Estimates, from a fitted model

ML-estimated Debye temperature [K]:
Ba$_3$V$_2$S$_4$O$_4$ | 250
ScNi2Pt | 359
TaCd3 | 250
Cs$_2$P$_2$S$_6$ | 144
Er$_4$SbRhS$_9$ | 266
Pt$_3$Ga$_9$Ca$_2$ | 275
PrSi$_3$Ag (Cmcm) | 378
SrCuCd | 208
YbGaAg4 | 205
Ge$_7$Cr$_3$ | 427
Sr12Bi9GeAs | 165
Pd$_{11}$In$_2$Zn$_2$Yb$_2$ | 247
Sn$_{11}$Ce$_{28}$ | 180
Rh$_2$In$_4$Mn$_5$ | 270
SnGd$_3$N | 270
Mg2VS4 | 369
Li$_{0.94}$K$_{0.06}$V$_3$O$_8$ | 466
Ni$_2$Ti$_2$Sb | 340
NiSrGe$_3$ | 321
InCo | 303
ZnLu$_{0.5}$Tm$_{0.5}$AgO$_3$ | 295
Mo$_{0.99}$W$_{0.01}$O$_3$ | 408
EuMg$_{0.54}$Tl$_{1.46}$ | 155
Ru$_2$Co | 488